Estimates for ideal, clean interfaces

formula & functional & remark & work of separation [J/m²] \\
\hline
hcp Lu (0001)/hexagonal Hf (10-10) & estimated r²SCAN+rVV10 & - & 3.17 \\
fcc Th (100)/cubic TmMg (100) & estimated r²SCAN+rVV10 & - & 2.11 \\
cubic LaPd$_3$ (110)/hexagonal NbN (10-10) & estimated r²SCAN+rVV10 & - & 2.32 \\
tetragonal CuAlSe$_2$ (110)/antifluorite Na$_2$O (110) & estimated r²SCAN+rVV10 & - & 1.66 \\
Pnnm OsSb2(010) on Cmcm TlI(010) & estimated r²SCAN+rVV10 & - & 0.34 \\
Fd-3m CoCr2O4(100) on P4/nmm ThOSe(001) & estimated r²SCAN+rVV10 & - & 1.76 \\
tetragonal CdSiAs$_2$ (110)/rhombohedral SrCN$_2$ (11-20) & estimated r²SCAN+rVV10 & - & 0.84 \\
hexagonal Zr$_5$Al$_3$C (10-10)/hexagonal ScAl$_3$C$_3$ (0001) & estimated r²SCAN+rVV10 & this method failed a lab check: work of separation & 2.08 \\
cubic V$_3$Ge (111)/rhombohedral PtTe (0001) & estimated r²SCAN+rVV10 & - & 2.71 \\
C15 ScNi$_2$ (100)/hexagonal Hf (0001) & estimated r²SCAN+rVV10 & - & 4.03 \\
Fm-3m Rh(111) on P-3m1 ZrSe2(0001) & estimated r²SCAN+rVV10 & this method failed a lab check: work of separation & 1.49 \\
Au(111) on ZnTiO3(0001) (ilmenite structure) & estimated r²SCAN+rVV10 & this method failed a lab check: a work of adhesion's change between two substrates & 0.91 \\
C40 NbGe$_2$ (10-10)/perovskite KMgH$_3$ (110) & estimated r²SCAN+rVV10 & this method failed a lab check: work of separation & 1.42 \\
orthorhombic Ru$_5$Si$_3$ (100)/cubic RbF (100) & estimated r²SCAN+rVV10 & this method failed a lab check: work of separation & 0.63 \\
P6/mmm CoSn(20-21) on C2/c Al2Ge2O7(11-1) & estimated r²SCAN+rVV10 & this method failed a lab check: work of separation & 1.04 \\
cubic AcH$_2$ (111)/hexagonal WN (10-10) & estimated r²SCAN+rVV10 & - & 2.25 \\
C15 NdPt$_2$ (110)/tetragonal CuAlSe$_2$ (110) & estimated r²SCAN+rVV10 & this method failed a lab check: work of separation & 1.69 \\
PbFCl-type BaHCl (001)/antiperovskite K$_3$OI (110) & estimated r²SCAN+rVV10 & - & 0.13 \\
fcc Al (110)/cubic Ge (110) & estimated r²SCAN+rVV10 & this method failed a lab check: work of separation & 1.76 \\
orthorhombic ZrGe$_2$ (001)/hexagonal LaGa$_2$ (10-12) & estimated r²SCAN+rVV10 & - & 1.82 \\
Fm-3m AcH2(111) on R-3m SnSb2Te4(0001) & estimated r²SCAN+rVV10 & this method failed a lab check: work of separation & 1.38 \\
P-3m1 Ni2In3(0001) on R-3m YOF(0001) & estimated r²SCAN+rVV10 & this method failed a lab check: work of separation & 0.33 \\
rhombohedral CaUO$_4$ (01-12)/monoclinic ZrO$_2$ (111) & estimated r²SCAN+rVV10 & - & 1.94 \\
Ibam SiS2(110) on F-43m CuBr(100) & estimated r²SCAN+rVV10 & - & 0.32 \\
hexagonal MnSb (10-10)/cubic Ge (100) & estimated r²SCAN+rVV10 & this method failed a lab check: work of separation & 1.59 \\
Pm-3n Mo3Ge(100) on Pmc21 AlGaN2(010) [wurtzite (10-10)] & estimated r²SCAN+rVV10 & this method failed a lab check: work of separation & 2.76 \\
cubic Mo$_3$Ge (100)/tetragonal WSi$_2$ (001) & estimated r²SCAN+rVV10 & - & 4 \\
rock-salt LiF (100)/zinc-blende BeTe (100) & estimated r²SCAN+rVV10 & - & 0.73 \\
NiAl (110)–BeO (11−20) interface & estimated r²SCAN+rVV10 & this method failed a lab check: a work of adhesion's change between two substrates & 0.5 \\
Pm-3m HfRu(110) on P-3m1 MgBr2(0001) & estimated r²SCAN+rVV10 & this method failed a lab check: work of separation & 0.3 \\
orthorhombic Cu$_2$SnTe$_3$ (010)/orthorhombic Ir$_2$Si (010) & estimated r²SCAN+rVV10 & - & 1.8 \\
Pna21 ZnSiN2(010) on P42/nmc ZrO2(100) & estimated r²SCAN+rVV10 & - & 1.73 \\